ML-r2SCAN on a learned potential's paths predicts that selenium vacancy (V_Se) diffusion in CoNiSe4 [#10] (path: the easiest) has a migration barrier of 1.19 eV.
ML-r2SCAN+rVV10 gives I-42d SiO2(110) deposited on Fd-3m PrMg2(111) (remark: this method failed a lab check) a work of separation of 2.58 J/m².
ML-DFT-r2SCAN gives La2O6SiZn [#148] a hole mass of 1.41 m_e.
ML-r2SCAN+rVV10 gives Br6ThTl2 [#14] a mean electron mass of 7.9 m_e.